Estimates, from a fitted model

For each compound: ML-estimated bulk modulus K [GPa]; ML-estimated formation enthalpy [eV/atom]; ML-estimated melting temperature [K]
YAsS (Pnma), 90, -1.7, 1896
Tb2ZnO4, 130, -3.3, 2090
BaSbPtF₉, 27, -2.6, 741
Pd₄Sb₂.₆Ge₉.₄ (Im3̄, #204), 100, -0.24, 797
Nd₁₃La₃S₂₄, 78, -2.4, 1949
Dy₂CaAl₂O₇, 190, -3.7, 2066
Y₃Ta₂Ni₃BC₆, 170, -0.55, 2116
Cr₂Cl (Fd3̄m, #227), 67, -0.52, 1345
Sr(AsO₃)₂, 110, -2.1, 1532
SrLiF₃, 79, -3.8, 1239
Rb2RuO3, 45, -1.5, 1162
As₀.₀₂Zr₀.₉₈Mn₂, 150, -0.25, 1786
OsN₁.₇Ga₀.₃, 270, 0.09, 1571
Rh₀.₂₅Co₀.₇₅MnSb, 90, -0.25, 1305
Cd(BrO₃)₂ (P2₁, #4), 23, -0.33, 610
GaNiIr, 220, -0.36, 1429
TbAl₃S₆, 60, -1.6, 1448
Zn₃Bi₂, 46, -0.02, 727
BaHO2, 43, -2.0, 1083
Sr₃PrB₃O₉, 80, -3.2, 1752
CaCo2Sb2, 63, -0.45, 1329
CeYO₃, 140, -3.9, 2538
YOsAl₂, 130, -0.60, 1844
RbPd₂F₅, 45, -1.9, 996
NiAl₂Br₈, 11, -1.1, 545
Ba₀.₄₂Ni₄Sb₇.₂Sn₄.₈ (Im3̄, #204), 80, -0.25, 1018
Mo2BC0.36N0.64, 350, -0.45, 2348
BaCu2Bi2 (P4/nmm), 51, -0.41, 1080
Ga₁.₉₅Al₀.₀₅O₃, 190, -2.3, 1921
BaCa₂Se₃, 47, -2.3, 2041
BiS, 40, -0.30, 959
Ti0.8V0.2, 110, 0.00, 1585